# Machine-learning estimates for possibly hypothetical materials (not simulated directly)

magnesium fluoride (100) (P4₂/mnm)/calcium telluride (100) (Fm-3m) interface by ML-r²SCAN+rVV10 with HSE06 band edges -> valence offset (film less substrate) -6.36 eV
zinc fluoride (100) (P4₂/mnm)/SnSb₂Te₄(0001) (R-3m) interface by ML-r²SCAN+rVV10 with HSE06 band edges -> valence offset (film less substrate) -5.26 eV
Ba₄As₂O(110) (I4/mmm)/tellurium trioxide (01-12) (R-3c) interface by ML-r²SCAN+rVV10 with HSE06 band edges -> valence offset (film less substrate) 3.01 eV
gallium phosphide (110) (F-43m)/Ca₄P₂O(001) (I4/mmm) interface, coincidence cell 2 by ML-r²SCAN+rVV10 with HSE06 band edges -> valence offset (film less substrate) -0.08 eV
Gd₃BiO₃(100) (C2/m)/AlGaAs₂(001) (P-4m2) [zincblende (100)] interface by ML-r²SCAN+rVV10 with HSE06 band edges (remark: 4f levels left out) -> valence offset (film less substrate) 1.54 eV
AlGaAs₂(100) (P-4m2) [zincblende (110)]/terbium oxytelluride (101) (I4/mmm) interface by ML-r²SCAN+rVV10 with HSE06 band edges (remark: 4f levels left out) -> valence offset (film less substrate) -0.38 eV
zinc oxide (0001)A (P6₃mc)/SnSb₂Te₄(0001) (R-3m) interface by ML-r²SCAN+rVV10 with HSE06 band edges -> valence offset (film less substrate) -2.00 eV
tin dioxide (100) (P4₂/mnm)/tungsten diselenide (0001) (P6₃/mmc) interface by ML-r²SCAN+rVV10 with HSE06 band edges -> valence offset (film less substrate) -3.25 eV
P4/nmm SrHCl(001) on P63/mmc Li3P(0001), fit 2 by ML-r²SCAN+rVV10 with HSE06 band edges -> valence offset (film less substrate) -3.52 eV
RbLuO₂(0001) (R-3m)/AlGaN₂(010) (Pmc2₁) [wurtzite (10-10)] interface, coincidence cell 4 by ML-r²SCAN+rVV10 with HSE06 band edges -> valence offset (film less substrate) 2.79 eV
P-4m2 AlGaAs2(100) [zincblende (110)] on P-43m Cu3VS4(110) by ML-r²SCAN+rVV10 with HSE06 band edges -> valence offset (film less substrate) 0.55 eV
I41/amd YPO4(100) on P42/mnm ZnF2(110) by ML-r²SCAN+rVV10 with HSE06 band edges -> valence offset (film less substrate) 0.71 eV
Pbca ZnSb(100) on I4/mmm Ba4As2O(001) by ML-r²SCAN+rVV10 with HSE06 band edges -> valence offset (film less substrate) 0.26 eV
SrMg₂P₂(10-11) (P-3m1)/InGaAs₂(001) (P-4m2) [zincblende (100)] interface by ML-r²SCAN+rVV10 with HSE06 band edges -> valence offset (film less substrate) -0.77 eV
lithium hydride (100) (Fm-3m)/tin telluride (100) (Fm-3m) interface, coincidence cell 2 by ML-r²SCAN+rVV10 with HSE06 band edges -> valence offset (film less substrate) -1.39 eV
Fd-3m Si(110) on P4/nmm ThOSe(001) by ML-r²SCAN+rVV10 with HSE06 band edges -> valence offset (film less substrate) 0.87 eV